Estimates from a network trained on simulations for real and hypothetical materials

- Cs4Rb6Se13 [Amm2, #38]: ML-hybrid DFT (HSE06) ion-clamped dielectric constant 3.7
- Rb3Co2PaO6 [C2/m]: ML-hybrid DFT (HSE06) ion-clamped dielectric constant 3.6